formula, symmetry, theory, static ε_r
trigonal NiTlGaF6, P312, ML-r2SCAN+U and HSE06, 9.0